Output of a DFT surrogate for real and hypothetical materials (not first-principles results)

Formula, Space group, System, Functional, Surface energy [J/m²]
RbSmO2, R-3m, (10-17) surface, ML-DFT (r2SCAN), 0.63
NaAsBr6, R-3, (11-26) surface, ML-DFT (r2SCAN), 0.10
CuO6PY2, C2/c, (110) surface plane, ML-DFT (r2SCAN), 0.87
Ag3HfSe8Y3, R-3m, (0001) surface plane, ML-r²SCAN+rVV10, 0.44
Sc2TiS5, C2/m, (20-1) surface, ML-DFT (r2SCAN), 0.31
AuNb3Ni, P213, (221) surface plane, ML-DFT (r2SCAN), 2.33
Mg2S2SeZn, Cmc21, (010) surface plane, ML-DFT (r2SCAN), 0.53
CsLiS3Ti, Cmcm, (130) surface plane, ML-r²SCAN+rVV10, 0.40